Estimates for ideal, clean interfaces

Compound	Functional	Remark	Result
film of Al(001) on LaAlO₃(101̄4) (rhombohedral perovskite structure)	ML-r²SCAN+rVV10	this method failed a lab check: a work of adhesion's change between two substrates	work of separation (WoS) 1.27 J/m^2
cubic LuS(100) on body-centered tetragonal In(101)	ML-r²SCAN+rVV10	-	work of interfacial separation 1.12 J/m^2
Ibam Ti6Ge5(110) on P6/mmm CoSn(20-21)	ML-r²SCAN+rVV10	-	work of interfacial separation 3.58 J/m^2
fcc Ag(100) on trigonal SrMg₂As₂(101̄1)	ML-r²SCAN+rVV10	this method failed a lab check: work of separation	work of interfacial separation 1 J/m^2
film of Be(0001) on VN(001) (rock salt structure)	ML-r²SCAN+rVV10	this method has passed no lab check, and failed one on pairs that react	work of separation (WoS) 1.65 J/m^2
P63/m Nb3S4(10-10) on P-6m2 GaSe(0001)	ML-r²SCAN+rVV10	this method failed a lab check: work of separation	work of interfacial separation 0.76 J/m^2
Fm-3m Ac(111) on P-3m1 BaMg2As2(0001)	ML-r²SCAN+rVV10	this method failed a lab check: work of separation	work of interfacial separation 1.15 J/m^2
hexagonal Ho(101̄0) on C49 ZrSi₂(021)	ML-r²SCAN+rVV10	-	work of interfacial separation 3.18 J/m^2
bcc W(110) on TiSi₂(001) (Fddd)	ML-r²SCAN+rVV10	-	work of interfacial separation 4.85 J/m^2
hexagonal NbSe₂(0001) on tetragonal Cu₂HgSiTe₄(001)	ML-r²SCAN+rVV10	this method failed a lab check: work of separation	work of interfacial separation 0.44 J/m^2
P4/mmm MnIr(110) on C2/c GdNbO4(010)	ML-r²SCAN+rVV10	this method failed a lab check: work of separation	work of interfacial separation 1.62 J/m^2
A15 Nb₃Te(110) on cubic Ir₃Ge₇(110)	ML-r²SCAN+rVV10	-	work of interfacial separation 4.29 J/m^2
I41/amd ZrSiO4(100) on Fm-3m KBr(110)	ML-r²SCAN+rVV10	-	work of interfacial separation 0.41 J/m^2
L12 NbIr₃(100) on spinel MgIn₂S₄(100)	ML-r²SCAN+rVV10	this method failed a lab check: work of separation	work of interfacial separation 2.52 J/m^2
Pm-3m CoAl(100) on I-4m2 KGa3(112)	ML-r²SCAN+rVV10	this method failed a lab check: work of separation	work of interfacial separation 3.44 J/m^2
hexagonal BeO(101̄0) on rhombohedral NaErS₂(0001)	ML-r²SCAN+rVV10	-	work of interfacial separation 0.36 J/m^2